Within ML-DFT-HSE06, Cs4ZnSeS2 (P2_1/c, No. 14) is found to have a ΔH_f of -1.1 eV atom⁻¹.
Within ML-DFT-r2SCAN, Nb5Tc2Mo2OsRh (R3m) is found to have a ΔH_f of -0.3 eV atom⁻¹.
Ru3Se2S4 (P6_3/mmc, No. 194) was studied in ML-vdW-DF3-opt2, where its ΔH_f equals -0.5 eV atom⁻¹.
Within ML-DFT-r2SCAN, Ba2Sc3Al (R-3m, No. 166) is found to have a ΔH_f of 0.0 eV atom⁻¹.
Within ML-r²SCAN+U, TlTiVO5 (Pna2_1, No. 33) is found to have a ΔH_f of -2.5 eV atom⁻¹.
Ac2Te3·4H2O (Cm, No. 8) was studied in ML-optB86b-vdW, where its ΔH_f equals -1.4 eV atom⁻¹.
Within ML-DFT-r2SCAN, Hf3ZrO (C2/c) is found to have a ΔH_f of -1.2 eV atom⁻¹.
TiTeSe2O2 (P21) was studied in ML-DFT-r2SCAN, where its ΔH_f equals -1.5 eV atom⁻¹.